Formula; Space group; Method; Electronic dielectric constant
Rb2SeCl6; Fm-3m; ML-HSE06; 3.45